amorphous SiO2/HfO2 with a mixed-oxide dipole layer (50% Li, 50% Yb); ML-r2SCAN (remark: a learned potential made the glass; this method failed a lab check; the HfO2 is largely crystalline); threshold voltage shift ΔVth: -0.653 V
amorphous SiO2/HfO2 with an oxide layer of B, at 3.6×10¹⁴ cations/cm²; ML-r2SCAN (remark: a learned potential made the glass; this method failed a lab check; the HfO2 is largely crystalline); threshold voltage shift ΔVth: -0.140 V